At the ML-DFT-r2SCAN level, glassy Sn₀.₆₄In₀.₂₃Zr₀.₁₃O₁.₈₈₅ (remark: a learned potential made the glass) shows a static dielectric constant ε0 of 15.8. At the ML-DFT-r2SCAN level, amorphous Te63Nb23Al14 oxide (remark: a learned potential made the glass) shows a static dielectric constant ε0 of 20.1. At the ML-DFT-r2SCAN level, glassy niobium silicon oxynitride (Si/(Nb+Si) = 0.42, N/(N+O) = 0.16) (remark: a learned potential made the glass) shows a static dielectric constant ε0 of 13.2. At the ML-DFT-r2SCAN level, amorphous Ga43Sn37Zn20 oxide (remark: a learned potential made the glass) shows a static dielectric constant ε0 of 13.4. At the ML-DFT-r2SCAN level, glassy Si₀.₃₈Ta₀.₃₇Ti₀.₂₅O₂.₁₈₅ (remark: a learned potential made the glass) shows a static dielectric constant ε0 of 11.5. At the ML-DFT-r2SCAN level, amorphous As18Ge5Se74S3 (remark: a learned potential made the glass) shows a static dielectric constant ε0 of 9.2. At the ML-DFT-r2SCAN level, amorphous In66Sn16B14Zn4 oxide (remark: a learned potential made the glass) shows a static dielectric constant ε0 of 14.8. According to ML-DFT-r2SCAN, amorphous Ni61Al39 oxide (remark: a learned potential made the glass) has a static dielectric constant ε0 of 10.7. According to ML-DFT-r2SCAN, glassy Ga₀.₅₂Ge₀.₃₁Si₀.₁₇O₁.₇₄ (remark: a learned potential made the glass) has a static dielectric constant ε0 of 8.3. At the ML-DFT-r2SCAN level, glassy indium zinc oxynitride (Zn/(In+Zn) = 0.21, N/(N+O) = 0.23) (remark: a learned potential made the glass) shows a static dielectric constant ε0 of 17.4. According to ML-DFT-r2SCAN, glassy Sc₀.₆₉Sr₀.₃₁O₁.₃₄₅ (remark: a learned potential made the glass) has a static dielectric constant ε0 of 17.0. According to ML-DFT-r2SCAN, glassy Ge₀.₁₆Te₀.₀₈Se₀.₄₂S₀.₃₄ (remark: a learned potential made the glass) has a static dielectric constant ε0 of 7.9. According to ML-DFT-r2SCAN, amorphous Nb42La41Al17 oxide (remark: a learned potential made the glass) has a static dielectric constant ε0 of 20.8. At the ML-DFT-r2SCAN level, glassy Sn₀.₅₁Si₀.₄₉O₂ (remark: a learned potential made the glass) shows a static dielectric constant ε0 of 8.3. At the ML-DFT-r2SCAN level, glassy Ge₀.₂₄As₀.₀₄Se₀.₇₂ (remark: a learned potential made the glass) shows a static dielectric constant ε0 of 7.9. According to ML-DFT-r2SCAN, glassy Zr₀.₈La₀.₁Hf₀.₁O₁.₉₅ (remark: a learned potential made the glass) has a static dielectric constant ε0 of 23.9.